Within ML-r2SCAN, Pt2Ni22Ga21Mg15 (space group #7) is found to have a resistivity times mean free path along best axis of 12.8 ×10⁻¹⁶ Ω m².

Within ML-r2SCAN, Ba2Sr5 (space group C2/c) is found to have a resistivity times mean free path along best axis of 53.4 ×10⁻¹⁶ Ω m².

Within ML-r2SCAN+U, RuVO4 (space group Cc) is found to have a resistivity times mean free path along best axis of 83 ×10⁻¹⁶ Ω m².

Within ML-r2SCAN, CuIr2Rh2 (space group #164) is found to have a resistivity times mean free path along best axis of 4.69 ×10⁻¹⁶ Ω m².

Within ML-r2SCAN, Pd9Cu2Au (space group P4/mmm) is found to have a resistivity times mean free path along best axis of 7.3 ×10⁻¹⁶ Ω m².

IrAu2Sr2 (space group #15) was studied in ML-r2SCAN, where its resistivity times mean free path along best axis equals 21.0 ×10⁻¹⁶ Ω m².

Within ML-r2SCAN, Au4Pd3Pt (space group #12) is found to have a resistivity times mean free path along best axis of 9.7 ×10⁻¹⁶ Ω m².

Al4Ag3La2Si2 (space group #65) was studied in ML-r2SCAN, where its resistivity times mean free path along best axis equals 16.4 ×10⁻¹⁶ Ω m².